Estimated by a model fitted to DFT

hexagonal gallium nitride, nearest-neighbor C_i–V_Ga pair; ML-estimated HSE; binding energy (positive if they attract) (v_Ga(0) + C_i(+1) → v_Ga–C_i(+1)): 5.11 eV
monoclinic zirconia, nearest-neighbor Si_Zr–O_Zr pair; ML-predicted HSE (remark: shallow levels aren't counted); transition level above valence band (+3/+2): 0.4 eV
zinc-blende SiGe, nearest-neighbor Si_i–C_Si pair, atomically ordered alloy; estimated HSE (remark: shallow levels aren't counted); transition level above valence band (+2/+1): 0.35 eV
zinc-blende ZnS [F-43m], N on S's site next to a vacancy of S; ML-HSE; binding energy (positive if they attract) (Fermi level at mid-gap): 0.85 eV
m-hafnium oxide, nearest-neighbor W_Hf–Ta_Hf pair; surrogate HSE; binding energy (positive if they attract) (between neutral defects): 0.11 eV
4H-silicon carbide [P6_3mc], nearest-neighbor Cl_C–Cd_C pair; ML-estimated HSE (remark: shallow levels aren't counted); transition level above valence band (+2/+1): 0.95 eV
C-type yttrium oxide, nearest-neighbor Ta_Y–Ta_Y pair; ML-predicted HSE; binding energy (positive if they attract) (between neutral defects): 0.69 eV
MgO [Fm-3m], Hf on Mg's site next to interstitial H; estimated HSE; binding energy (positive if they attract) (Hf_Mg(+1) + H_i(-1) → Hf_Mg–H_i(0)): 1.36 eV
germanium-I, nearest-neighbor Ru_Ge–Al_Ge pair; ML-HSE; binding energy (positive if they attract) (Al_Ge(-1) + Ru_Ge(+2) → Al_Ge–Ru_Ge(+1)): 0.81 eV
Cu2O [Pn-3m], F on O's site next to Na on Cu's site; ML-HSE; binding energy (positive if they attract) (F_O(0) + Na_Cu(0) → F_O–Na_Cu(0)): 0.47 eV
beta-silicon nitride, nearest-neighbor Ti_Si–Ga_N pair; ML-estimated HSE; binding energy (positive if they attract) (between neutral defects): 0.77 eV
zinc-blende indium phosphide, nearest-neighbor Cr_i–Y_In pair; estimated HSE; binding energy (positive if they attract) (Y_In(0) + Cr_i(0) → Y_In–Cr_i(0)): 0.16 eV